# Properties predicted by machine learning for materials that may not exist (not calculations)

When the (011) surface of CaMnAs2O7 (P21/c) is calculated with ML-RPBE, the E_ads(H) from RPBE is -0.07 eV. We ran ML-HSE06 on Cs4USnGeBr14 (C2/m) and found that its predicted band gap is 2.09 eV. We ran ML-r²SCAN on MnMo2RuPt12 (P3) and found that its predicted band gap is 0.00 eV. We ran ML-r2SCAN+rVV10 on Pm-3m LuMg(110) on Pbcm PbO(100) (remark: this method failed a lab check) and found that its work of separation is 0.71 J/m2. When melt-quenched amorphous hafnium tungsten titanium oxide (W/(Hf+W+Ti) = 0.27, Ti/(Hf+W+Ti) = 0.25) is calculated with ML-r2SCAN+rVV10 (remark: a learned potential made the glass), the formation energy is -3.13 eV/atom. When In2Sc4SiTe5 (Cm) is calculated with ML-r²SCAN, the formation energy from the elements is -1.02 eV/atom. When Si(111) contacted by Nb3In is calculated with ML-r2SCAN with HSE06 band edges (remark: this method failed a lab check), the n-SBH is 0.33 eV. When Rb4Zn7CuF24 (P-3m1) is calculated with ML-vdW-DF3-opt2, the formation energy from the elements is -2.30 eV/atom. When the (10-11) surface of Be3Al2Ga2P6 (P63mc) (from the bulk band edges) is calculated with ML-HSE06, the VBM depth below vacuum is 5.31 eV. When AcNbO4 (P2/c) is calculated with ML-GGA-PBEsol (remark: without LO-TO splitting), the maximum zone-center phonon frequency (no LO-TO splitting) is 777 cm⁻¹. We ran ML-r2SCAN+rVV10 with HSE06 band edges on an Al(111)/CaCO3(10−14) (calcite structure) stack and found that its n-SBH is 2.77 eV. When the (10-14) surface of Bi2Mo4O15 (R3) is calculated with ML-r²SCAN, the surface energy per unit area is 0.30 J/m2.